# Predictions of a model fitted to DFT (not simulated directly)

## Ba₂MnO₃ (P1, triclinic)
ML-r2SCAN+U+rVV10 results
modulus of rigidity (G): 33.2 GPa

## Mg₃RuO₅ (Pmn2₁, orthorhombic)
ML-r²SCAN results
modulus of rigidity (G): 84 GPa